Surrogate-model predictions

Crystal  Symmetry  System  Method  Association energy for As_Hf⁻ + Liᵢ⁺ ⇌ (As_Hf-Liᵢ)⁰ (energy cost of separating the pair) [eV]
monoclinic HfO2  P21/c  As on Hf's site next to interstitial Li  estimated HSE06  0.71